Predictions of a model fitted to DFT for known or invented materials (not calculations):

We ran ML-r2SCAN and r2SCAN+rVV10 on C14H10O6S (space group P21/m) and found that its ε(0) is 4.17. We ran ML-r²SCAN on trigonal NaHfNbSn<sub>3</sub>O<sub>11</sub> (space group P-3m1, No. 164) and found that its ε(0) is 17.6.